Machine-learning estimates, not calculations

[ML-r2SCAN+rVV10] tungsten(110) (Im3̄m)/cubic LaMg₃(100): work of separation = 2.66 J m-2
[ML-r2SCAN+rVV10] Cmcm CrB(111) on P42/mnm IrO2(110): work of separation = 2.75 J m-2